Estimates, from a fitted model

For each compound: ML-estimated thermal conductivity κ [W/(m K)]; ML-estimated Debye temperature [K]; ML-estimated highest optical phonon frequency [cm⁻¹]
ScCoFe: 17.7 381 310
IrBi3: 2.33 152 150
CsSmW2O8: 2.17 294 930
Tl3AgSe2: 0.346 116 150
KRb2AsO4: 1.16 247 830
MgFe3F11: 4.10 439 660
CeOSbS2: 0.91 256 480
LaGe2: 13.7 245 230
Cr1.42CuSn0.58S4: 1.39 315 390
KCaF3: 4.44 419 380
ZnSnP0.41As1.59: 2.68 290 330
NbVSn: 5.8 345 280
Li0.2Ag0.8InSe2: 0.81 176 300
MgTiS3: 1.89 389 390
MgSnSb2: 4.02 218 260
Cd3La6Nd2S15: 1.14 266 330
KBeP: 11.7 440 660
BI: 5.3 176 990
NaYTe2: 1.98 206 170
SO: 4.33 205 950
NaCaF3: 3.66 465 420
Fm-3m Nd3TaTe7: 1.42 186 190
Ba5NiSe6: 0.94 201 200
orthorhombic Cs2Cd3Se4 (Ibam): 0.68 149 210